Estimates for ideal, clean interfaces

surrogate r²SCAN+rVV10 run on PdCu3(100)/LaSeF(10-10) junction (remark: this method failed a lab check: work of separation) finished: work of separation = 0.5 J/m²
surrogate r²SCAN+rVV10 run on YNi2(111)/GeF2(101) junction (remark: this method failed a lab check: work of separation) finished: work of separation = 3.3 J/m²
surrogate r²SCAN+rVV10 run on P-6m2 TaN(10-10) on I4/mmm NbPd3(001) finished: work of separation = 3.2 J/m²
surrogate r²SCAN+rVV10 run on Ir2P(110)/Pt2Si3(0001) junction finished: work of separation = 3.3 J/m²
surrogate r²SCAN+rVV10 run on Cmcm Gd3NbO7(010) on I41/a CaWO4(001) finished: work of separation = 1.1 J/m²
surrogate r²SCAN+rVV10 run on Pnma PdSi(011) on P6/mmm NbAu2(10-10) finished: work of separation = 3.5 J/m²
surrogate r²SCAN+rVV10 run on WSe2(0001)/Cu2HgSiTe4(001) junction finished: work of separation = 0.3 J/m²
surrogate r²SCAN+rVV10 run on Sr2ZnN2(001)/CaZnF4(112) junction finished: work of separation = 0.7 J/m²
surrogate r²SCAN+rVV10 run on FeSe2(010)/MgTe2(110) junction finished: work of separation = 0.7 J/m²
surrogate r²SCAN+rVV10 run on Ni3Sn4(001)/BaAgSb(10-10) junction (remark: this method failed a lab check: work of separation) finished: work of separation = 1 J/m²
surrogate r²SCAN+rVV10 run on Nb3Au(100)/ZrTe(10-11) junction finished: work of separation = 3.1 J/m²
surrogate r²SCAN+rVV10 run on CaBr2(010)/GeSe(100) junction finished: work of separation = 0.2 J/m²
surrogate r²SCAN+rVV10 run on Au(111)/BaMg2Bi2(0001) junction (remark: this method failed a lab check: work of separation) finished: work of separation = 1.4 J/m²
surrogate r²SCAN+rVV10 run on VB(101) with a Ce(111) overlayer (remark: this method has passed no lab check, and failed one on pairs that react) finished: work of separation = 3.4 J/m²
surrogate r²SCAN+rVV10 run on ThSe(100)/Ni3Si(111) junction finished: work of separation = 2.7 J/m²
surrogate r²SCAN+rVV10 run on CuAu3(110)/TlInS2(10-12) junction (remark: this method failed a lab check: work of separation) finished: work of separation = 1.3 J/m²
surrogate r²SCAN+rVV10 run on Ir3Si(101)/Pd3S(001) junction finished: work of separation = 2.9 J/m²
surrogate r²SCAN+rVV10 run on β-Co(110)/AlAsO4(10-12) junction (remark: this method failed a lab check: work of separation) finished: work of separation = 2.1 J/m²
surrogate r²SCAN+rVV10 run on FeNi3(110)/KMgF3(110) junction (remark: this method failed a lab check: work of separation) finished: work of separation = 0.7 J/m²
surrogate r²SCAN+rVV10 run on P63/mmc Mg(10-10) on Fm-3m KCl(100) (remark: this method failed a lab check: work of separation) finished: work of separation = 0.2 J/m²
surrogate r²SCAN+rVV10 run on SrHg(100)/Sr2Nb2O7(010) junction (remark: this method failed a lab check: work of separation) finished: work of separation = 1.6 J/m²
surrogate r²SCAN+rVV10 run on NdB6(111)/Th3N4(0001) junction (remark: this method failed a lab check: work of separation) finished: work of separation = 1.5 J/m²
surrogate r²SCAN+rVV10 run on IrGe(001)/cubic PbTiO3(100) junction (remark: this method failed a lab check: work of separation) finished: work of separation = 1.2 J/m²
surrogate r²SCAN+rVV10 run on Ag(100)/hexagonal La(0001) junction finished: work of separation = 2.1 J/m²